{"compound": "(100)-oriented Ag2CoSnTe4 surface", "space_group": "Pmn21", "method": "ML-r2SCAN+rVV10", "E_vac − E_F [eV]": 5.15}
{"compound": "(211)-oriented HfB3C3 surface", "space_group": "Pm-3n", "method": "ML-r2SCAN", "E_vac − E_F [eV]": 4.16}
{"compound": "EuFe2Si2", "space_group": "I4/mmm", "system": "(100) surface", "method": "ML-r2SCAN", "E_vac − E_F [eV]": 3.67}
{"compound": "(111)-oriented Ge3Au surface", "space_group": "Pm-3n", "method": "ML-r2SCAN+rVV10", "E_vac − E_F [eV]": 4.64}